Estimates for ideal, clean interfaces

At the ML-predicted r2SCAN+rVV10 level, a P63/mmc Ru(0001)/P21/m HfSe3(001) stack (remark: this method failed a lab check: work of separation) shows a work of separation of 1.7 J/m².

According to ML-predicted r2SCAN+rVV10, Pm-3n Mo3Si(100) on Fm-3m HoTe(100) has a work of separation of 2.1 J/m².

At the ML-predicted r2SCAN+rVV10 level, Sr(111) on CaO(001) (rock salt structure) (remark: this method failed a lab check: a work of adhesion's change between two substrates) shows a work of separation of 0.4 J/m².

According to ML-predicted r2SCAN+rVV10, a P-6m2 LiPd(10-10)/P4/nmm PbClF(001) stack (remark: this method failed a lab check: work of separation) has a work of separation of 0.9 J/m².

According to ML-predicted r2SCAN+rVV10, a Fd-3m ScNi2(100)/P4/mmm TiAlN2(001) [rock salt (100)] stack has a work of separation of 2.9 J/m².

According to ML-predicted r2SCAN+rVV10, a P4/mmm TiAlN2(110) [rock salt (100)]/Fm-3m PbS(111) stack (remark: this method failed a lab check: work of separation) has a work of separation of 0.6 J/m².

According to ML-predicted r2SCAN+rVV10, a Pm-3m VIr3(111)/Pbcn W2C(010) stack has a work of separation of 5.5 J/m².

At the ML-predicted r2SCAN+rVV10 level, Pt(111) on Co-ended CoSi(111) (FeSi structure) (remark: this method has passed no lab check, and failed one on pairs that react) shows a work of separation of 3.8 J/m².